Approximate values from a learned model for real and hypothetical materials (not simulated directly):

crystal  symmetry  system  theory  remark  result
cubic Ir (iridium)  Fm-3m, no. 225  isolated Cu impurity  ML-DFT-r2SCAN  -  heat of solution from its element 0.48 eV
hexagonal MoP(10-11) contact to cubic ScPdSb(110)  -  -  ML-r²SCAN+rVV10 with HSE06 band edges  this method failed a lab check  electron barrier 0.43 eV